Estimates, from a fitted model

Columns: ML-estimated work function [eV]; ML-estimated Debye temperature [kelvins]; ML-estimated heat conductivity [W m⁻¹ K⁻¹]; ML-estimated bulk modulus B [GPa]; ML-estimated Young's modulus [GPa]
Al$_{3}$Ba 2.70 322 16 45.7 77
Zn$_{1.11}$Sn$_{0.89}$N$_{2}$ 4.59 457 27 139 184
Cr$_{2}$Ho$_{6}$GdB$_{16}$ 3.64 602 6.9 175 315
La$_{0.92}$Ca$_{0.08}$B$_{6.2}$ 2.72 766 80 172 298
SnSb2O4 5.23 260 2.3 44.9 60
LaO3 4.54 369 2.5 111 116
Ta$_{3}$Si 4.12 283 13 210 275
TbTeBr 4.70 161 1.4 25.5 36.7
LiBr$_{0.3}$Cl$_{0.7}$ 4.58 344 1.8 32.0 47.6
MgB$_{6}$ 4.12 1127 22 168 347
In$_{4}$S$_{3}$ 4.28 225 1.0 34.1 49.6
FeTlI$_{4}$ 4.57 105 0.54 13.4 17.2
Te$_{2}$As$_{2}$S 5.09 206 1.0 37.9 51
Co$_{0.15}$Pd$_{0.85}$ 5.12 300 61 188 168
WC$_{0.967}$Te$_{0.04}$ 4.90 588 59 370 580
Ca$_{0.05}$Pr$_{0.95}$ 3.00 149 7.7 28.8 35.7
BaH$_{6}$CClF$_{3}$ 4.56 262 1.1 21.0 25.1
cubic ZrC$_{0.8554}$O$_{0.0546}$ (space group Fm$\bar{3}$m) 3.55 661 28 215 384
PtP3 5.23 435 23 169 227
HfP$_{3}$ 4.69 403 10 116 169
SnP$_{2}$Se$_{6}$ 4.82 172 1.4 25.6 29.5
CrSe4 4.82 190 2.3 24.7 39.2